Predictions of a model fitted to DFT for real and hypothetical materials

With ML-r2SCAN+rVV10, we obtain for the graphite–1L MoSi2N4 interface a work of separation without relaxation of 0.3 J/m^2.
With ML-r2SCAN+rVV10, we obtain for the Tl (10-10)–1L PdS2 interface a work of separation without relaxation of 0.5 J/m^2.
Calculations on the Pt (110)–1L SnO interface with ML-r2SCAN+rVV10 yield a work of separation without relaxation of 3.0 J/m^2.
Calculations on the ZrN (100)–1L GaSe interface with ML-r2SCAN+rVV10 yield a work of separation without relaxation of 1.2 J/m^2.
With ML-r2SCAN+rVV10, we obtain for the AuAl2 (111)–1L HfSe2 interface a work of separation without relaxation of 0.7 J/m^2.
With ML-r2SCAN+rVV10, we obtain for monolayer WSSe (S side down) on Ag(111) a work of separation without relaxation of 0.6 J/m^2.
Calculations on the Rh (100)–1L phosphorene interface with ML-r2SCAN+rVV10 yield a work of separation without relaxation of 4.8 J/m^2.
With ML-r2SCAN+rVV10, we obtain for the Ta2Se–1L MoTe2 interface a work of separation without relaxation of 0.3 J/m^2.
With ML-r2SCAN+rVV10, we obtain for monolayer MoSi2N4 on VS2 a work of separation without relaxation of 0.3 J/m^2.
Calculations on the Ir (100)–1L SnSe2 interface with ML-r2SCAN+rVV10 yield a work of separation without relaxation of 4.8 J/m^2.
Calculations on the Mg (10-10)–1L Bi2Se3 interface with ML-r2SCAN+rVV10 yield a work of separation without relaxation of 1.9 J/m^2.
With ML-r2SCAN+rVV10, we obtain for monolayer PdSe2 on Ag(111) a work of separation without relaxation of 1.0 J/m^2.
With ML-r2SCAN+rVV10, we obtain for the Pb (100)–1L MoSSe (S side down) interface a work of separation without relaxation of 0.4 J/m^2.
Calculations on the TiTe2–1L GeSe interface with ML-r2SCAN+rVV10 yield a work of separation without relaxation of 0.3 J/m^2.
With ML-r2SCAN+rVV10, we obtain for the Sn (100)–1L MoSSe (Se side down) interface a work of separation without relaxation of 0.4 J/m^2.
With ML-r2SCAN+rVV10, we obtain for the NbN (100)–1L MoTe2 interface a work of separation without relaxation of 1.2 J/m^2.